Learned estimates of DFT results for possibly hypothetical materials:

formula	space group	functional	remark	result
Ru3Ga on amorphous HfO2	-	ML-r²SCAN	a learned potential made the glass; this method failed a lab check	effective work function of the metal on the dielectric 4.29 eV
LuSc3O2F4	Amm2, No. 38	ML-HSE06	-	predicted band gap E_g 0.07 eV